According to ML-r²SCAN, Rh₄Sr₃O₈Te (#11) (temperature: 300) has a mean lattice thermal conductivity with one isotope of each element at 300 K by the Boltzmann equation in r2SCAN of 5.6 W/(m K).
According to ML-r2SCAN+rVV10, Zn₃Sb₂P₄ (#2) (temperature: 300) has a mean lattice thermal conductivity with one isotope of each element at 300 K by the Boltzmann equation in r2SCAN of 4.7 W/(m K).
At the ML-r²SCAN level, GaBeAgTe₃ (#8) shows a mean lattice thermal conductivity with one isotope of each element at 300 K by the Boltzmann equation in r2SCAN of 4.2 W/(m K).
At the ML-r2SCAN+U level, FeMnF₄ (#30) (at 300 K) shows an isotopically pure lattice thermal conductivity of 4.4 W/(m K).
At the ML-r²SCAN level, Rb6Ti2ZnP2O13 (P-1) (at 300 K) shows an isotopically pure lattice thermal conductivity of 0.60 W/(m K).
At the ML-r2SCAN+rVV10 level, IrCs₃H₆ (#225) shows a mean lattice thermal conductivity with one isotope of each element at 300 K by the Boltzmann equation in r2SCAN of 2.19 W/(m K).
According to ML-r²SCAN, C₉H₁₂ClN₃O₄ (#2) (at 300 K) has an isotopically pure lattice thermal conductivity of 1.48 W/(m K).
According to ML-r²SCAN, PdSe (#84) (at 300 K) has an isotopically pure lattice thermal conductivity of 11.2 W/(m K).
According to ML-r2SCAN+U, GaCuO₂ (#194) (at 300 K) has an isotopically pure lattice thermal conductivity of 33 W/(m K).
At the ML-r²SCAN level, Fe₂Na₃S₄ (#62) (at 300 K) shows an isotopically pure lattice thermal conductivity of 1.14 W/(m K).
According to ML-r2SCAN+rVV10, Ga₂TeS₂ (#109) (at 300 K) has an isotopically pure lattice thermal conductivity of 4.7 W/(m K).
According to ML-r²SCAN, BeGeN₂ (#112) (temperature: 300) has a mean lattice thermal conductivity with one isotope of each element at 300 K by the Boltzmann equation in r2SCAN of 104 W/(m K).
According to ML-r²SCAN, Gd₂LiHS₃ (#71) has a mean lattice thermal conductivity with one isotope of each element at 300 K by the Boltzmann equation in r2SCAN of 4.8 W/(m K).
At the ML-r²SCAN level, Ta₂Ra₂O₇ (#63) shows a mean lattice thermal conductivity with one isotope of each element at 300 K by the Boltzmann equation in r2SCAN of 3.01 W/(m K).
At the ML-r²SCAN level, Cr₄AlAuS₈ (#216) (temperature: 300) shows a mean lattice thermal conductivity with one isotope of each element at 300 K by the Boltzmann equation in r2SCAN of 3.9 W/(m K).
According to ML-r²SCAN, Ca₃AsN (#62) (at 300 K) has an isotopically pure lattice thermal conductivity of 2.64 W/(m K).
At the ML-r²SCAN level, BaNa9PO10 (Aea2) (at 300 K) shows an isotopically pure lattice thermal conductivity of 1.39 W/(m K).
At the ML-r²SCAN level, NbRaO₂N (#99) (at 300 K) shows an isotopically pure lattice thermal conductivity of 8.8 W/(m K).
At the ML-r²SCAN level, Cu₂La₆Se₆SO₃ (#4) (at 300 K) shows an isotopically pure lattice thermal conductivity of 1.23 W/(m K).
At the ML-r2SCAN+rVV10 level, CrTlSi₄GeTeS₆ (#4) (at 300 K) shows an isotopically pure lattice thermal conductivity of 0.87 W/(m K).
At the ML-r2SCAN+U level, Co₄SrBaSi₄P₄O₂₄ (#130) (at 300 K) shows an isotopically pure lattice thermal conductivity of 2.96 W/(m K).
According to ML-r2SCAN+rVV10, AlSc₄LiSe₈ (#216) (at 300 K) has an isotopically pure lattice thermal conductivity of 5.7 W/(m K).
According to ML-r²SCAN, MoZnO₄ (#14) (at 300 K) has an isotopically pure lattice thermal conductivity of 1.36 W/(m K).
According to ML-r2SCAN+rVV10, Ga₆Cs₄Se₇ (#2) (at 300 K) has an isotopically pure lattice thermal conductivity of 0.62 W/(m K).